Formula  Space group  Functional  Result
hexagonal Br3 Ca1 H4 N1  P6_3  ML-r2SCAN+rVV10  splitting between the lowest and second-lowest conduction bands 0.36 eV
orthorhombic Ag2 In1 Mg1  Pmm2  ML-r2SCAN meta-GGA  Fermi-level density of states 0.262 per eV per atom
monoclinic As3 Bi2 Cu6 O18 Ta1  Cm  ML-r2SCAN meta-GGA  IR intensity summed over all modes 20170 km/mol
CaScSSe  R3m  ML-r2SCAN+rVV10  opaque-surface solar absorptance α_sol 62.2 %
Fe(110) on Ta-terminated Ta2N(0001)  -  ML-r2SCAN+rVV10  metal–substrate distance 2.14 Å
orthorhombic Cr3 Ru1 Si5  Cmce  ML-r2SCAN meta-GGA  theoretical density 6.21 g/cc
triclinic C18H32O22Y2  P-1  ML-r2SCAN+rVV10 shifted to the HSE06 gap  refractive index n (λ = 589 nm) 1.68
orthorhombic In1 Sn4 Te5  Immm  ML-r2SCAN+rVV10  hyperbolic bandwidth 0.000 eV